Surrogate-model predictions

Compound & Theory & Remark & Work per unit area to separate the interface into two free surfaces [J m-2] \\
\hline
tetragonal Hf3Si2(100) on top of cubic Fe(110) & ML-predicted r2SCAN+rVV10 & - & 3.93 \\
cubic V3Sn(100) on top of rock-salt NdSb(100) & ML-predicted r2SCAN+rVV10 & - & 1.85 \\
B2 ErMg(111) on top of orthorhombic Zr3AlN(010) & ML-predicted r2SCAN+rVV10 & - & 3 \\
TiSi2(010) [Cmcm] on top of hcp Er(10-10) & ML-predicted r2SCAN+rVV10 & - & 3.56 \\
pyrite-type PtAs2(100) on top of zinc-blende AlSb(100) & ML-predicted r2SCAN+rVV10 & - & 1.53 \\
tetragonal Nb5Se4(110) on top of tetragonal YSi2(001) & ML-predicted r2SCAN+rVV10 & - & 1.09 \\
hexagonal LaCu2(10-10) on top of orthorhombic Cu3Sn(001) & ML-predicted r2SCAN+rVV10 & - & 2.33 \\
InSe(0001) [P63/mmc] on top of orthorhombic PtF4(010) & ML-predicted r2SCAN+rVV10 & - & 0.39 \\
tetragonal Ta2Ni(211) on top of cubic KCl(100) & ML-predicted r2SCAN+rVV10 & this method failed a lab check: work of separation & 0.59 \\
orthorhombic CoGe2(111) on top of cubic YIr2(100) & ML-predicted r2SCAN+rVV10 & - & 3.46 \\
rhombohedral Pd20Te7(01-12) on top of tetragonal BiOBr(001) & ML-predicted r2SCAN+rVV10 & this method failed a lab check: work of separation & 0.44 \\
P63/mmc Ru(10-10) on P63/mmc Tl(0001) & ML-predicted r2SCAN+rVV10 & - & 2.58 \\
cubic CdS(110) on top of cubic Ba2MgWO6(111) & ML-predicted r2SCAN+rVV10 & - & 0.85 \\
Pm-3m SrMg(100) on Fm-3m TiC(100) & ML-predicted r2SCAN+rVV10 & - & 1.87 \\
Pm-3m Ni3Si(111) on R-3m GeSb2Te4(0001) & ML-predicted r2SCAN+rVV10 & this method failed a lab check: work of separation & 1.32 \\
rhombohedral Y2C(10-14) on top of hexagonal Sr(0001) & ML-predicted r2SCAN+rVV10 & - & 1.09 \\